## Cs2PtBr2Cl4 [I4/mmm]
ML-r2SCAN+rVV10 results
me*: 0.64 m₀

## Sr3Ca2O5 [P31m]
ML-r2SCAN results
me*: 0.63 m₀

## N18H16O6 [P-1]
ML-r2SCAN+rVV10 results
me*: 13.1 m₀

## KO2 [Pnnm]
ML-r2SCAN results
me*: 8.1 m₀

## SrLaInO4 [Pca2_1]
ML-r2SCAN results
me*: 0.48 m₀

## SeF3 [Cmcm]
ML-r2SCAN+rVV10 results
me*: 1.67 m₀

## CsK2InCl4 [P2/m]
ML-r2SCAN+rVV10 results
me*: 0.74 m₀

## Sb3O4F [Cc]
ML-r2SCAN results
me*: 1.42 m₀